Crystal	Method	VBO (film − the substrate) [eV]
Zr₂N₂S (0001)/SiO₂ (101) [P4₁2₁2] interface	ML-r²SCAN+rVV10 with HSE06 band edges	2.97